# Neural-network predictions for known or invented materials

ML-RPBE run on Co2BiP2 (space group I4/mmm), (001) surface finished: energy of adsorption of CO (GGA-RPBE) = -0.17 eV
ML-r2SCAN run on Te0.57Sr0.43Ox glass (remark: a learned potential made the glass) finished: DC dielectric constant = 13.7
ML-r2SCAN run on Cu(Bi) alloy at 850 K finished: GB segregation free energy = -1.01 eV
ML-r2SCAN run on Hf2Si contact to InAlAs2(001) finished: interfacial energy per unit area (γ_int) = 0.51 J m-2
ML-r2SCAN run on Mn2BiNbO6 (space group Fm-3m), (210) surface finished: IP = 4.70 eV
ML-r2SCAN run on As16Be7Ge8Pd (space group I-4, No. 82) finished: ΔHf = -0.15 eV/atom
ML-r2SCAN run on BaAuScTe3 (space group Pnma) finished: electronic dielectric permittivity εel (r2SCAN meta-GGA) = 10.1
ML-HSE06 run on C14H8N2O4 (space group Pc, No. 7) finished: estimated band gap Eg = 2.90 eV
ML-r²SCAN+rVV10 run on NOSb(100) surface (space group P21/c, No. 14) finished: E_surf = 0.19 J m-2
ML-r2SCAN run on Ti3Nb2VO4 (space group P2/m), (012) surface finished: DFT-r2SCAN adsorption energy of atomic hydrogen = -1.00 eV
ML-r2SCAN run on CoGe2Ti6(11-22) surface (space group P-62m, No. 189) finished: E_surf = 2.00 J m-2
ML-r2SCAN run on Y2CuIn3 (space group Pmm2) finished: estimated band gap Eg = 0.00 eV
ML-r²SCAN+rVV10 with HSE06 band edges run on Cd2MgSe3 (space group Cc, No. 9), Hf on the Cd site (Hf_Cd) (remark: further charges may be stable) finished: trap level Et − Ev (-/0) = 2.65 eV
ML-r²SCAN with HSE06 band edges run on LaPb3 contact to diamond(100) (remark: this method failed a lab check) finished: n-type Schottky barrier height = 4.41 eV
ML-r2SCAN run on Ga8O14Si (space group Pmc21, No. 26) finished: effective mass of holes = 10.1 mₑ
ML-r2SCAN run on amorphous In75Co25 oxide (remark: a learned potential made the glass) finished: DC dielectric constant = 16.0
ML-r²SCAN+rVV10 run on WSSe monolayer (S side down) on a Ti2CCl2 electrode finished: unrelaxed work of separation W_sep = 0.29 J m-2
an ML model of the study of adsorption in HSE06 (starting from r²SCAN's structures) run on Mg5ZnSb2As2 (space group P3m1), (11-20) surface finished: HSE06 adsorption energy of H = 0.21 eV
an ML model of a dielectric-dependent hybrid + spin-orbit coupling run on β-Al1.25In0.25Ga0.5O3–β-(AlxGa1−x)2O3 (x = 0.375) heterointerface on a (−201) β-Al0.5Ga1.5O3 substrate (remark: this method failed a lab check) finished: valence band lineup (first layer measured from the second layer) = 0.05 eV
ML-r²SCAN+U run on CdCo2SiO4 (space group Cm), at 300 K finished: lattice thermal conductivity κl in the absence of isotopic disorder = 3.20 W/mK
ML-r2SCAN run on AuNaSb(110) surface (space group F-43m, No. 216) finished: workfunction = 3.95 eV
ML-r²SCANh run on BiCs3O8V2 (space group P-3m1, No. 164) finished: static relative permittivity = 16.7
ML-r²SCAN+rVV10 run on As2CaMgSn (space group Cmc21, No. 36) finished: effective mass of holes = 0.59 mₑ
ML-DD-RSH-CAM run on GaP (gallium phosphide) (space group P63mc, No. 186), Co on the P site (Co_P) (remark: further charges may be stable) finished: trap level Et − Ev (-/0) = 0.61 eV